Estimates, from a fitted model

Each compound, then its ML-estimated CTE [×10⁻⁶ K⁻¹]
Eu2S3 13.8
Sn2.8In0.2As4 14.1
Ge2As2S 11.2
Mg0.14MnPb0.86 21.1
La3ONS2 (C2/m, No. 12) 10.1
ZrGe 9.9
IrC 6.2
Ge3(YO3)4 4.9
Pr10Sm3Si6SnC 10.7
Li2K4Fe2O5 22.1
B2Si2O7 (C2/m) 7.3
Y2.9Ca0.1GaO6 10.1
Ba2YNb0.9Sb0.1O6 7.6
Ni2Nb 9.5
GdNi13 11.7
Ti(SO4)2 (P213, No. 198) 7.3